Note: every value here is a machine-learned estimate of the named method's result; none was calculated or measured. Some random noise has been added.

Q: What is the surrogate r2SCAN relaxed work of adhesion for the Al (111)/MgB-terminated aluminium diboride-structured MgB2 (10-14) boundary decorated with 0.81 ML of Cl (remark: not checked against measurements)? A: about 1.52 J/m².
The bulk-to-interface transfer energy (dopant energy at the best interface site minus that in the semiconductor) that surrogate r2SCAN assigns to the Pt interstitial where TiNi2Ga meets Si (111) (remark: an idealized interface) is about -1.23 eV.
Going by surrogate r2SCAN, the segregation energy (best interface site versus semiconductor bulk, negative values favour pile-up) for B substituting for Ge located at the Ge (110)/GdSi boundary (remark: an idealized interface) should be -0.6 eV.
The predicted binding energy of the added interstitial for the defect in diamond-cubic germanium (#227) made by adding a single Ti interstitial to a vacancy with three Ga on neighbouring lattice sites (remark: all defects neutral), using surrogate HSE06, is 2.47 eV.
Within the surrogate HSE06 approximation, the pair binding energy (positive = bound) for neutral pair from neutral constituents for the complex formed by a zirconium atom occupying a nitrogen lattice site and an oxygen vacancy defect in sinoite (Si2N2O) takes the value 2.9 eV.
Question: For Pt (111)/monoclinic tungsten trioxide-structured WO3 (001) with 12.0 S atoms per square nanometre between film and substrate (remark: this method failed a lab check: a work of adhesion's change between two substrates), what is the relaxed film-substrate work of separation in surrogate r2SCAN+rVV10? Answer: 0.53 J/m².
At the surrogate HSE06 level, the neutral-pair binding energy (positive when the pair is more stable than its separate neutral parts) for 1L WS2 with the Ca-on-W substitution sitting right next to Ca occupying one W site is about 0.74 eV.
The entry for one H atom in an interstitial position in the interfacial region of Pt (fcc)/Ge (110) (remark: an idealized interface) records the surrogate r2SCAN segregation energy as -1.3 eV.
For vanadium in an interstitial position neighboring Li in an interstitial position in beta-gallium oxide, the binding energy (energy cost of separating the pair) for neutral pair from neutral constituents expected from surrogate HSE06 is -0.1 eV.
Within the surrogate HSE06 approximation, the total binding energy (neutral cluster relative to all its separate neutral parts, positive if bound) for the vacancy-centred As3TeV cluster in diamond cubic silicon (Fd-3m) takes the value 8.1 eV.
